A machine-learned model estimated all of the following values to approximate the stated functional; they are not calculations or measurements. Some random noise has been added.

The ML-r2SCAN meta-GGA functional places the segregation energy (best interface site versus semiconductor bulk, negative values favour pile-up) for Ga on a host lattice site at the interface between ZrGe and Si(100) (remark: an idealized interface) at -1.1 eV.
The relaxed separation work obtained with ML-r²SCAN+rVV10 for BaO-terminated BaZrO<sub>3</sub>(001) (cubic perovskite structure) coated with Ru(0001), with Al at 0.65 monolayer coverage at the boundary (remark: this method failed a lab check: a work of adhesion's change between two substrates) is 1.0 J/m^2.
For reference, the ML-HSE06 hybrid DFT Eb for neutral defects (positive = bound) for a N–P defect pair (N_i–P_O) in beta-Ga2O3 (C2/m, #12) is 2.91 eV.
The ML-r2SCAN meta-GGA prediction for the work of adhesion (energy per area to part the interface into relaxed surfaces, leaving the impurity where the energy is lower) of the interface between Ce(001) and Zr-terminated ZrB<sub>2</sub>(0001) (aluminium diboride structure) containing N at 11.5 atoms per nm² (remark: not checked against measurements) is 3.9 J/m^2.
Within ML-r2SCAN meta-GGA, the segregation energy for TaC (rock salt) on Si(100) with Sb on a host lattice site at the interface (remark: an idealized interface) comes to -0.62 eV.
For reference, the ML-HSE06 hybrid DFT interstitial-to-cluster binding energy for the defect in silicon made by adding an interstitial vanadium atom to a cluster of three In substituted next to a vacancy (remark: all defects neutral) is about 1.6 eV.
[ML-r2SCAN meta-GGA] The relaxed work of separation (cost per unit area of detaching the film, with the impurity on the more favourable face) for TaN-terminated TaN(10-11) (tungsten carbide structure) covered first with a sheet density of 3.0e14 B atoms per cm² and then with Bi(0001) (remark: not checked against measurements) is 0.8 J/m^2.
The relaxed separation energy per unit area for the Ag(001)/SnO<sub>2</sub>(101) (rutile structure) boundary decorated with an amount of C equivalent to 1.05 ML (remark: this method failed a lab check: a work of adhesion's change between two substrates), according to ML-r²SCAN+rVV10, is 0.57 J/m^2.
For reference, the ML-r2SCAN meta-GGA segregation energy for Be on a host lattice site in the interfacial region of Pd/Ge(100) (remark: an idealized interface) is -1.0 eV.
The binding energy of the complex (neutral defects, positive = bound) for a titanium–magnesium defect pair (Ti_{N}–Mg_{N}) in sinoite (Si₂N₂O), according to ML-HSE06 hybrid DFT, is 1.0 eV.
The table lists the ML-HSE06 hybrid DFT association energy (energy released on pairing) for neutral pair from neutral constituents for Br on Si's site next to interstitial Na in diamond cubic Si (Fd-3m) as 1.6 eV.
Using ML-r2SCAN meta-GGA, we find that the dopant segregation energy (positive if the dopant prefers the semiconductor interior to every interface site) for B on a host lattice site at the interface that Si(110) forms with PtAl<sub>2</sub> (relaxed from COD 9009032) (remark: an idealized interface) is about -0.54 eV.
